Machine-learning estimates, not calculations

I4/mmm Gd2BiO2(001) on Pm-3m Fe4N(100) / ML-estimated r2SCAN+rVV10 / work per unit area to separate the interface into two free surfaces: 3.18 J/m2
RuO2(100) covered by Nb2GaC(10-10) / ML-estimated r2SCAN+rVV10 / work per unit area to separate the interface into two free surfaces: 2.7 J/m2
MgSiAs2(101) covered by BaAg2(011) / ML-estimated r2SCAN+rVV10 (remark: this method failed a lab check: work of separation) / work per unit area to separate the interface into two free surfaces: 1.13 J/m2
Pm-3m RuAl(110) on Cmcm BaPd(010) / ML-estimated r2SCAN+rVV10 / work per unit area to separate the interface into two free surfaces: 1.88 J/m2
PbS(110) covered by CrO2(100) / ML-estimated r2SCAN+rVV10 (remark: this method failed a lab check: work of separation) / work per unit area to separate the interface into two free surfaces: 1.12 J/m2
α-W(110) covered by ScNi2(111) / ML-estimated r2SCAN+rVV10 / work per unit area to separate the interface into two free surfaces: 4.98 J/m2
NiO(100) covered by SrS2(112) / ML-estimated r2SCAN+rVV10 / work per unit area to separate the interface into two free surfaces: 1.1 J/m2
ZnTiO3(0001) covered by NaNO3(0001) / ML-estimated r2SCAN+rVV10 / work per unit area to separate the interface into two free surfaces: 0.43 J/m2
P42/m La2Pd2O5(110) on P63/mmc BaNiO3(10-10) / ML-estimated r2SCAN+rVV10 / work per unit area to separate the interface into two free surfaces: 1.3 J/m2
Ta2O5(110) covered by Pt2Si(112) / ML-estimated r2SCAN+rVV10 (remark: this method failed a lab check: work of separation) / work per unit area to separate the interface into two free surfaces: 0.99 J/m2
PaAs(100) covered by TaSi2(0001) / ML-estimated r2SCAN+rVV10 / work per unit area to separate the interface into two free surfaces: 2.99 J/m2
PbSe(110) covered by LiF(100) / ML-estimated r2SCAN+rVV10 / work per unit area to separate the interface into two free surfaces: 0.3 J/m2
CaO(100) covered by ScPt(111) / ML-estimated r2SCAN+rVV10 (remark: this method failed a lab check: work of separation) / work per unit area to separate the interface into two free surfaces: 1.12 J/m2
Ni(111) covered by Y5Ge3(0001) / ML-estimated r2SCAN+rVV10 / work per unit area to separate the interface into two free surfaces: 3.07 J/m2
NiSi(011) covered by Cu3Ge(001) / ML-estimated r2SCAN+rVV10 / work per unit area to separate the interface into two free surfaces: 2.43 J/m2
Na(111) covered by ScB12(110) / ML-estimated r2SCAN+rVV10 / work per unit area to separate the interface into two free surfaces: 1.71 J/m2
CuAu3(111) covered by Pd5B2(100) / ML-estimated r2SCAN+rVV10 / work per unit area to separate the interface into two free surfaces: 2.89 J/m2
CsCl(110) covered by PbS(110) / ML-estimated r2SCAN+rVV10 / work per unit area to separate the interface into two free surfaces: 0.47 J/m2
PdSe2(001) covered by RhTe(10-10) / ML-estimated r2SCAN+rVV10 (remark: this method failed a lab check: work of separation) / work per unit area to separate the interface into two free surfaces: 0.42 J/m2
rock salt-structured HfC(110) covered by TiAl(101) / ML-estimated r2SCAN+rVV10 (remark: this method has passed no lab check, and failed one on pairs that react) / reversible work per unit area to separate the interface into two free surfaces: 4.99 J/m2
HoN(100) covered by CaWO4(001) / ML-estimated r2SCAN+rVV10 / work per unit area to separate the interface into two free surfaces: 0.78 J/m2
P-4m2 AlInAs2(112) [zincblende (110)] on I-42d CdSnAs2(110) / ML-estimated r2SCAN+rVV10 / work per unit area to separate the interface into two free surfaces: 1.45 J/m2
V3B4(001) covered by Tl(0001) / ML-estimated r2SCAN+rVV10 / work per unit area to separate the interface into two free surfaces: 2.29 J/m2
hexagonal ZnS(10-10) covered by ThNi2(10-10) / ML-estimated r2SCAN+rVV10 (remark: this method failed a lab check: work of separation) / work per unit area to separate the interface into two free surfaces: 2.04 J/m2
ZnO(0001)B covered by CoSi2(111) / ML-estimated r2SCAN+rVV10 (remark: this method failed a lab check: work of separation) / work per unit area to separate the interface into two free surfaces: 2.39 J/m2
Pm-3m ThRh3(100) on Ccce AuSn4(010) / ML-estimated r2SCAN+rVV10 / work per unit area to separate the interface into two free surfaces: 3.92 J/m2
NiSi2(111) covered by LaNi2(111) / ML-estimated r2SCAN+rVV10 / work per unit area to separate the interface into two free surfaces: 2.57 J/m2
Fm-3m Rh(100) on R-3m LiRhO2(0001) / ML-estimated r2SCAN+rVV10 (remark: this method failed a lab check: work of separation) / work per unit area to separate the interface into two free surfaces: 0.99 J/m2
Ru(10-11) covered by Y2C(10-14) / ML-estimated r2SCAN+rVV10 / work per unit area to separate the interface into two free surfaces: 3.27 J/m2
Fm-3m Cu(111) on I4/mmm MoSi2(110) / ML-estimated r2SCAN+rVV10 / work per unit area to separate the interface into two free surfaces: 3.61 J/m2
LaAsTe(100) covered by ThP(100) / ML-estimated r2SCAN+rVV10 (remark: this method failed a lab check: work of separation) / work per unit area to separate the interface into two free surfaces: 0.94 J/m2
VNi3(001) covered by HfIr3(100) / ML-estimated r2SCAN+rVV10 / work per unit area to separate the interface into two free surfaces: 6.3 J/m2